Output of a DFT surrogate for known or invented materials (not first-principles results):

hexagonal Rh<sub>2</sub>SbP<sub>2</sub> (P6<sub>3</sub>/mmc); ML-PBEsol + spin-orbit coupling; bulk resistivity at room temperature: 28.7 μΩ-cm
cubic TaFeRuIn intermetallic (F-43m); ML-r²SCAN; bulk resistivity at room temperature: 36.3 μΩ-cm
amorphous Al55Mg35La6Si4 oxide; an ML model of a learned potential; density: 3.17 g/cc
rhombohedral Rb<sub>2</sub>K<sub>2</sub>HgP<sub>2</sub> (rubidium potassium mercury phosphide) (R-3m), native K interstitial (K<sub>i</sub>); ML-DD-RSH-CAM (remark: further charges may be stable); charge-state transition level (+/0) referenced to the VBM: 2.35 eV
monoclinic Ba<sub>10</sub>As<sub>2</sub>Te<sub>7</sub> (P2<sub>1</sub>/c), neutral vacant Te site (VTe), Te-rich; ML-r²SCAN; formation energy E<sub>f</sub>: 4.40 eV
monoclinic Cs<sub>4</sub>Mn<sub>2</sub>SiPb<sub>3</sub>SeO<sub>14</sub> (Pm); ML-DD-r2SCANH with spin-orbit coupling; predicted band gap: 4.67 eV
amorphous Ge34As8Si52S6; ML-r2SCAN with HSE06's shift (remark: a learned potential made the glass; this method failed a lab check); predicted Tauc gap energy E<sub>T</sub>: 0.97 eV
monoclinic TlCuAsO<sub>4</sub>(100) surface (C2/c), from the bulk band edges; ML-HSE06; IP: 6.61 eV
hexagonal Hf<sub>9</sub>Mo<sub>4</sub>Sb (hafnium molybdenum antimonide) (P6<sub>3</sub>/mmc); ML-r²SCAN; predicted band gap: 0.00 eV
rhombohedral LiPb(01-12) contact on chalcopyrite CaGeN<sub>2</sub>(001); ML-r2SCAN+rVV10 with HSE06 band edges (remark: this method failed a lab check); n-type Schottky barrier: 2.41 eV
BaScF5 (Immm), (011) surface; ML-r2SCAN+rVV10; surface formation energy: 0.55 J m-2
orthorhombic Zr<sub>2</sub>Ni<sub>9</sub>Sb (zirconium nickel antimonide) (Cmc2<sub>1</sub>); ML-r²SCAN; formation energy: -0.34 eV atom⁻¹
Ag(100)–1L-WSSe (S side down) interface; ML-r2SCAN+rVV10 with HSE06 band edges (remark: this method failed a lab check); n-type Schottky barrier: 0.39 eV
C16H10O5 (Pc); ML-r2SCAN+rVV10; predicted band gap: 2.18 eV
triclinic Y<sub>3</sub>NbO<sub>7</sub> (yttrium niobium oxide) (P-1); ML-r²SCAN; bulk modulus: 159 GPa
a-SiSe (atomic ratio Si:Se = 31:69); ML-r2SCAN+rVV10 (remark: a learned potential made the glass); formation energy E<sub>f</sub>: -0.37 eV atom⁻¹
orthorhombic Li<sub>4</sub>MgN<sub>2</sub> (lithium magnesium nitride) (Immm); ML-HSE06; predicted band gap: 2.39 eV
trigonal Mg<sub>2</sub>HgTe<sub>3</sub> (magnesium mercury telluride) (P3<sub>1</sub>), Te-on-Hg antisite (TeHg), in the growth that favours it most; ML-r2SCAN+rVV10 with HSE06 band edges (remark: further charges may be stable); defect formation energy at mid-gap: 1.53 eV
Cs2BeH4 (P-6); ML-r²SCAN; high-frequency dielectric constant ε<sub>∞</sub> (r2SCAN): 2.74
orthorhombic TiVO<sub>4</sub>(NO<sub>3</sub>) (Pcca); ML-r2SCAN+rVV10; electron effective mass m*: 2.8 m0
Ti<sub>3</sub>Rh<sub>5</sub> contact on CdTe(001); ML-r2SCAN with HSE06 band edges (remark: this method failed a lab check); n-type Schottky barrier: 0.54 eV
cubic Dy<sub>3</sub>BeZn<sub>12</sub>Co<sub>2</sub>Ag<sub>3</sub> (F-43m); ML-PBEsol; bulk modulus: 107 GPa
monoclinic BaAu<sub>2</sub>Bi<sub>2</sub> intermetallic (P2<sub>1</sub>/m), (100)-oriented surface; ML-r²SCAN; electron work function: 3.82 eV
rhombohedral Sr<sub>2</sub>InRuO<sub>6</sub> (strontium indium ruthenium oxide) (R-3); ML-HSE06; predicted band gap: 2.53 eV